{"formula": "Cd1 K1 O4 V1", "sg": "Cmcm", "xc": "ML-r2SCAN meta-GGA", "static dielectric constant ε_0": 11.1}
{"formula": "Mg2Fe2O7", "sg": "P-1", "xc": "ML-r2SCAN+U", "conduction-band effective mass [m0]": 3.5}
{"formula": "α-Mn3O4(001) surface", "xc": "ML-r2SCAN meta-GGA", "E_vac − E_VBM [eV]": 4.90}
{"formula": "Cl5 Cu2 I5 In8", "sg": "Pmmm", "xc": "ML-r2SCAN+rVV10", "hole effective mass m_p* [m0]": 0.62}
{"formula": "Nb1 Ni1 Rh1 Y1", "sg": "I-4m2", "xc": "ML-r2SCAN meta-GGA", "formation enthalpy [eV atom⁻¹]": -0.40}
{"formula": "Ba1 Ca2 H6", "sg": "Immm", "xc": "ML-r2SCAN meta-GGA", "conduction-band effective mass [m0]": 0.55}
{"formula": "Co2 Ni1 Zr1(010) surface", "sg": "Cmcm", "xc": "ML-r2SCAN meta-GGA", "vacuum work function [eV]": 4.25}
{"formula": "alumotantite (AlTaO4)", "case": "titanium-on-tantalum substitution (TiTa)", "xc": "ML-HSE06 hybrid DFT", "remark": "further charges may be stable", "acceptor ionization energy (0/1-) [eV]": 0.86}